Q: What does ML-HSE06 hybrid DFT give for F_O in cubic Mg3ZnO4 (Pm-3m) (remark: further charges may be stable)?
A: The transition level above valence band (+1/0) is 4.15 eV.

Q: What does ML-r2SCAN+rVV10 and PBEsol+U give for CoIn2Se2S2 (C2)?
A: The static dielectric constant is 10.8.

Task: estimate the ML-r2SCAN+rVV10 with HSE06 band edges result for the P42/ncm AuI (001)/Pnma SrZrO3 (001) heterojunction.
Answer: valence offset (film less substrate) 1.68 eV

Q: What does ML-r2SCAN+rVV10 give for the (10-10) hexagonal Li3Pt2Al4 surface (P63/mmc)?
A: The work function is 3.42 eV.

Task: estimate the ML-r2SCAN and r2SCAN+rVV10 result for triclinic MgGaAlTe2O2 (P1).
Answer: static dielectric constant 10.1

Q: What does an ML model of a dielectric-dependent hybrid with spin–orbit coupling give for a β-Al0.5In0.25Ga1.25O3/β-AlGa0.5In0.5O3 heterostructure, (001) orientation, at the in-plane lattice constant of β-Al1.5Ga0.5O3 (remark: this method failed a lab check)?
A: The hole barrier from the first layer into the second is -0.02 eV.

Q: What does ML-r2SCAN+rVV10 with HSE06 band edges give for Fm-3m NaCl(110) on Pnma LaRhO3(100)?
A: The valence offset (film less substrate) is -3.18 eV.

Task: estimate the ML-r2SCAN+rVV10 with HSE06 band edges result for Bi (0001)/GaN (11−20).
Answer: electron barrier 1.34 eV

Q: What does ML-r2SCAN meta-GGA give for the Ac–Ho exchange defect in hexagonal Ho2Ac(OH)9 (P63/m) (charge: 0)?
A: The energy to exchange two nearby atoms is 0.55 eV.

Q: What does ML-r2SCAN meta-GGA give for amorphous B44Si53Ta3 (remark: a learned potential made the glass; the modulus is about 15% above a fully relaxed glass's)?
A: The Young's modulus is 125 GPa.

Task: estimate the ML-r2SCAN with HSE06's shift result for amorphous Te48S52 (remark: a learned potential made the glass; this method failed a lab check).
Answer: predicted Tauc gap 0.82 eV

Q: What does ML-r2SCAN+rVV10 give for amorphous Zr72Ca28 oxynitride with 43% N (remark: a learned potential made the glass)?
A: The density is 4.79 g/cm³.

Task: estimate the ML-r2SCAN+U result for monoclinic Ba2PrV3O11 (P21/c) (remark: without LO-TO splitting).
Answer: highest zone-center phonon frequency 950 cm⁻¹

Task: estimate the ML-r2SCAN meta-GGA result for the (112) tetragonal GdMg2Sn2 surface (P4/nmm).
Answer: work function 3.95 eV

Task: estimate the ML-r2SCAN meta-GGA result for orthorhombic Ca4Zn6InAs7 (Cmmm).
Answer: shear modulus 32.8 GPa

Task: estimate the ML-r2SCAN meta-GGA result for rhombohedral LiHoTe2 (R-3m).
Answer: electronic permittivity 7.45